crystal  symmetry  functional  result
Ti2TlCO2  P63/mmc, hexagonal  ML-DFT-r2SCAN  shear modulus 64 GPa
AlIrSi  P42/nnm, tetragonal  ML-DFT-PBEsol  bulk modulus 184 GPa